Learned estimates of DFT results for materials that may not exist

Compound  Symmetry  Functional  Debye temperature [K]
TaNaOCl₄  #5  ML-r²SCAN  216
CsRbBiF6  P-31c  ML-r²SCAN  150
Sr₆CdSnB₆O₁₈  #148  ML-r2SCAN+rVV10  442
AlRhO3  R-3  ML-r²SCAN  708